# A fitted model's guesses for real and hypothetical materials (not simulated directly)

Q: What does ML-r2SCAN+rVV10 give for a stack of two Bi monolayers (remark: this method failed a lab check)?
A: The work of separation is 0.374 J/m².

Q: What does ML-r2SCAN+rVV10 give for bilayer Ag2WSe4 (remark: this method failed a lab check)?
A: The work of separation is 0.275 J/m².

Q: What does ML-r2SCAN+rVV10 give for the Ta₂Te homobilayer (remark: this method failed a lab check)?
A: The work of separation is 0.524 J/m².

Task: estimate the ML-r2SCAN+rVV10 result for bilayer Ni2Te (remark: this method failed a lab check).
Answer: work of separation 0.492 J/m²